All values below are estimates from a machine-learned model of what the named method would give, not calculations or measurements. Some random noise has been added.

Modelling zircon-type YVO4(100) covered first with 5.6e14 F atoms per square centimetre and then with CuPd(110) (remark: this method failed a lab check: a work of adhesion's change between two substrates) with ML-predicted r2SCAN+rVV10, one finds that the interfacial work of separation (both surfaces relaxed, impurity retained by the one that binds it more strongly) is about 1.21 J/m2.
Estimated relaxed work of adhesion for Co(0001) deposited over Cl impurities at 6.6e14 cm⁻² on CaF2(111) (fluorite structure) (remark: not checked against measurements) (ML-predicted r2SCAN): 0.1 J/m2.
The entry for a film of Pd(111) on baddeleyite-type HfO2(111) with 14.4 atoms of B per square nanometre at the interface (remark: not checked against measurements) records the ML-predicted r2SCAN work of separation after relaxation as 0.87 J/m2.
The ML-predicted r2SCAN prediction for the relaxed separation work of K(110) deposited over N at 1.83 monolayer coverage on tungsten carbide-type MoC(10-11) (remark: not checked against measurements) is about 1.8 J/m2.
ML-predicted r2SCAN+rVV10 predicts the relaxed work of separation for the Zn(0001)/LaScO3(100) (orthorhombic perovskite structure) interface after the addition of an amount of P equivalent to 0.59 ML (remark: this method failed a lab check: a work of adhesion's change between two substrates) to be 1.0 J/m2.
For a system consisting of the Rh(111)/SrHfO3(001) (orthorhombic perovskite structure) junction incorporating N at a coverage of 0.60 ML (remark: this method failed a lab check: a work of adhesion's change between two substrates), the ML-predicted r2SCAN+rVV10 interfacial work of separation (both surfaces relaxed, impurity retained by the one that binds it more strongly) is 0.85 J/m2.
With the ML-predicted r2SCAN+rVV10 functional, the relaxed adhesion energy (work per area to split the interface, minimized over which surface keeps the impurity) for an overlayer of Pb(111) on Ti-ended 211 MAX-type Ti2AlC(0001) with 1.2e15 atoms/cm² of Ti at the buried interface (remark: this method has passed no lab check, and failed one on pairs that react) works out to 2.7 J/m2.
For CoAl(110)/γ-LiAlO2-type LiAlO2(100) with 12.5 atoms of H per square nanometre between film and substrate (remark: this method failed a lab check: a work of adhesion's change between two substrates), the relaxed separation work (lower of the values for leaving the impurity on the film or on the substrate) expected from ML-predicted r2SCAN+rVV10 is 0.6 J/m².
Applied to the interface between Bi(0001) and La2O3(0001) (A-type sesquioxide structure) containing Al at an areal density of 4.2 nm^-2 (remark: this method failed a lab check: a work of adhesion's change between two substrates), ML-predicted r2SCAN+rVV10 gives the film-substrate work of separation (including relaxation, with the impurity remaining on the surface where it is more stable) as about 0.6 J/m².
When the Cr(110)/rock salt-type TaN(001) stack with a sheet density of 5.2e14 Ti atoms per cm² between the layers (remark: not checked against measurements) is treated with ML-predicted r2SCAN, the relaxed work of separation (impurity left on the energetically preferred surface) is about 2.7 J/m2.
For the interfacial work of separation (both surfaces relaxed, impurity retained by the one that binds it more strongly) of an interface holding F at an areal density of 8.0 nm^-2 between Ir(111) and Ta2O5(111) (B-type pentoxide structure) (remark: this method failed a lab check: a work of adhesion's change between two substrates), ML-predicted r2SCAN+rVV10 yields 1.7 J/m².
The ML-predicted r2SCAN+rVV10 data give the work of separation after relaxation for RuAl(110) bonded to rock salt-type VC(110) with O at a dose of 8.3e14 cm^-2 in between (remark: this method has passed no lab check, and failed one on pairs that react) as 2.3 J/m2.
The ML-predicted r2SCAN+rVV10 functional places the relaxed separation work (lower of the values for leaving the impurity on the film or on the substrate) for Ta(110) deposited over B at 4.1 atoms per nm² on bixbyite-type In2O3(110) (remark: this method failed a lab check: a work of adhesion's change between two substrates) at 2.98 J/m².
Turning to the interface between Ta(110) and TiN(001) (rock salt structure) containing Mg at an areal density of 6.7 nm^-2 (remark: this method has passed no lab check, and failed one on pairs that react), the ML-predicted r2SCAN+rVV10 film-substrate work of separation (including relaxation, with the impurity remaining on the surface where it is more stable) amounts to 1.82 J/m².
Property: relaxed work of separation (impurity left on the energetically preferred surface); system: the Al3Sc(111)/C49-type TiSi2(111) stack with 10.7 F atoms per square nanometre between the layers (remark: this method has passed no lab check, and failed one on pairs that react); ML-predicted r2SCAN+rVV10 value: 0.6 J/m2.
For an interface holding 8.8e14 Al atoms per square centimetre between In(101) and ZrO2(111) (baddeleyite structure) (remark: not checked against measurements), we find the ML-predicted r2SCAN film-substrate work of separation (including relaxation, with the impurity remaining on the surface where it is more stable) to be 0.8 J/m2.
The ML-predicted r2SCAN+rVV10 data give the separation energy per unit area (after relaxation, impurity kept on the side that minimizes the energy) for Au(111)/B-ended aluminium diboride-type TiB2(0001) with 1.8e14 atoms/cm² of O between film and substrate (remark: this method has passed no lab check, and failed one on pairs that react) as 2.14 J/m2.
For Rh(001) on HfO2(001) (tetragonal zirconia structure) with 1.3e15 B atoms per square centimetre where the two meet (remark: not checked against measurements), the relaxed work of adhesion expected from ML-predicted r2SCAN is 1.3 J/m².
